crystal; functional; remark; Schottky barrier Φn [eV]
TaNi₃(001) (Pmmn)/NiPS₃(001) (C2/m); ML-r2SCAN+rVV10 with HSE06 band edges; this method failed a lab check; 1.18
Cmcm Y3Ge4(001) on I-42d CuInSe2(103); ML-r2SCAN+rVV10 with HSE06 band edges; this method failed a lab check; 0.01